These calculated values have been blurred a little, so none is exact.

For the binding energy (positive if they attract) (Mg_Ti(-2) + Mg_Ti(-2) → Mg_Ti–Mg_Ti(-4)) of Ti-site Mg adjacent to Ti-site Mg in antiferrodistortive SrTiO₃ (remark: sensitive to the host's soft mode; the perfect host can distort, which the reference lacks), approximate r²SCAN yields about -0.36 eV.
For a system consisting of Mg on Hf's site next to a vacancy of O in HfZrO4 (Pc, an ordered alloy) (remark: the host may rearrange around Mg_Hf–v_O(+2); a lower state of Mg_Hf–v_O(+2) may be missing; the host may rearrange around Mg_Hf(+1); a lower state of Mg_Hf(+1) may be missing), the approximate HSE binding energy (positive if they attract) (Fermi level at the host's own trapped hole's level) is 0.86 eV.
The approximate PBE0 data give the binding energy (positive if they attract) (C_O(+4) + Zr_Hf(0) → C_O–Zr_Hf(+4)) for Hf-site Zr adjacent to O-site C in polar orthorhombic HfO₂ (Pca2₁) (remark: the host may rearrange around C_O–Zr_Hf(+4); C_O–Zr_Hf(+4) may not be converged; the host may rearrange around C_O(+4)) as about 0.41 eV.
Note that the approximate r²SCAN binding energy (positive if they attract) (Te_P(+1) + v_P(-1) → Te_P–v_P(0)) for a missing P atom adjacent to P-site Te in zinc-blende GaP (F4̄3m) (remark: Te_P–v_P can rearrange into a lower defect; v_P can rearrange into a lower defect) is 0.6 eV.
Note that the approximate r²SCAN binding energy (positive if they attract) (Al_Si(-1) + N_O(0) → Al_Si–N_O(-1)) for O-site N adjacent to Si-site Al in zircon-type HfSiO₄ is -0.2 eV.
The approximate HSE value of the binding energy (positive if they attract) (Fermi level at the host's own trapped hole's level) for a missing Ge atom adjacent to O-site F in α-quartz GeO₂ (P3₁21) (remark: a lower state of F_O–v_Ge(+2) may be missing; F_O–v_Ge can rearrange into a lower defect; v_Ge can rearrange into a lower defect) is 4.24 eV.
Next is an interstitial H atom adjacent to a missing N atom in cubic BN (remark: v_N–H_i(-1) can rearrange into a lower defect; v_N–H_i can rearrange into a lower defect; v_N can rearrange into a lower defect), where approximate HSE puts the binding energy (positive if they attract) (v_N(0) + H_i(-1) → v_N–H_i(-1)) at 4.27 eV.
The predicted binding energy (positive if they attract) (Sb_Ge(+1) + v_Ge(-1) → Sb_Ge–v_Ge(0)) for the Sb–vacancy pair (E center) in diamond-cubic Ge (Fd3̄m), using approximate HSE, is 1.19 eV.
